Rb6Sr3Ca2F19 in C2 by ML-HSE06 hybrid DFT -> estimated smallest direct gap 1.82 eV
TlHIF7 in #2 by ML-r2SCAN meta-GGA -> estimated smallest direct gap 5.04 eV
KNiPtO4 (potassium nickel platinum oxide) in #74 by ML-r2SCAN+U -> estimated smallest direct gap 0.50 eV
AgZn2WO6 (silver zinc tungsten oxide) in #4 by ML-HSE06 hybrid DFT -> estimated smallest direct gap 1.68 eV
LiAg2RhF6 (lithium silver rhodium fluoride) in #148 by ML-r2SCAN meta-GGA -> estimated smallest direct gap 2.26 eV
ZnCoS2 (zinc cobalt sulfide) in #33 by ML-HSE06 hybrid DFT -> estimated smallest direct gap 3.20 eV
Sr-Sn compound Sr2Sn in #62 by ML-GW (G0W0@r2SCAN) -> estimated smallest direct gap 0.82 eV
Cs2CoSnTe4 in Pbcm by ML-r2SCAN+rVV10 -> estimated smallest direct gap 0.94 eV
Zr2WO7 in P-1 by ML-r2SCAN+rVV10 -> estimated smallest direct gap 3.00 eV
InBO2 in #76 by ML-r2SCAN meta-GGA -> estimated smallest direct gap 1.74 eV
Rb2ScSbSe4 in #166 by ML-HSE06 hybrid DFT -> estimated smallest direct gap 2.11 eV
Li2TaNbVO7 in #8 by ML-HSE06 hybrid DFT -> estimated smallest direct gap 1.63 eV
LiCaInCl4 in P21/m by ML-HSE06 hybrid DFT -> estimated smallest direct gap 4.57 eV
ZnH29C11Br2N4O8 in #14 by ML-r2SCAN+rVV10 -> estimated smallest direct gap 3.01 eV
ThSnO3 (thorium tin oxide) in #148 by ML-r2SCAN meta-GGA -> estimated smallest direct gap 2.95 eV
SiSn2Sb4O10 in #1 by ML-r2SCAN+rVV10 -> estimated smallest direct gap 2.30 eV
Ra2Ca2ThAgP5O17 in #2 by ML-HSE06 hybrid DFT -> estimated smallest direct gap 4.20 eV
SrCrO4 in Pnma by ML-HSE06 hybrid DFT -> estimated smallest direct gap 4.18 eV
In2BiP9O18 in Cc by ML-r2SCAN meta-GGA -> estimated smallest direct gap 2.83 eV
SrMn2O4 (strontium manganese oxide) in #141 by ML-HSE06 hybrid DFT -> estimated smallest direct gap 3.68 eV
Rb2RuBr2Cl4 in #139 by ML-HSE06 hybrid DFT -> estimated smallest direct gap 1.69 eV
Ba12Sb3Pd2Se6Cl10F3 in #139 by ML-r2SCAN+rVV10 -> estimated smallest direct gap 0.71 eV
Cl2InGaSeS3 in #1 by ML-HSE06 hybrid DFT -> estimated smallest direct gap 3.09 eV
Tl2CrBr3F in #65 by ML-r2SCAN+U+rVV10 -> estimated smallest direct gap 1.01 eV
Zn2Si2SbP3 in C2 by ML-r2SCAN meta-GGA -> estimated smallest direct gap 1.18 eV
LiBaLaWO6 in #146 by ML-HSE06 hybrid DFT -> estimated smallest direct gap 4.67 eV
Tb2BeTl2Se5 (terbium beryllium thallium selenide) in #2 by ML-r2SCAN+rVV10 (remark: 4f levels left out) -> estimated smallest direct gap 2.00 eV
Ba4ZrIr2O12 (barium zirconium iridium oxide) in #25 by ML-r2SCAN meta-GGA -> estimated smallest direct gap 0.77 eV
Cs3Be2H7 in I4/mmm by ML-HSE06 hybrid DFT -> estimated smallest direct gap 4.60 eV
barium yttrium tantalate in #14 by ML-HSE06 hybrid DFT -> estimated smallest direct gap 5.17 eV
Y2SO6 in P2/c by ML-HSE06 hybrid DFT -> estimated smallest direct gap 7.00 eV
RhGaSi2SbP3 in P1 by ML-r2SCANh -> estimated smallest direct gap 1.51 eV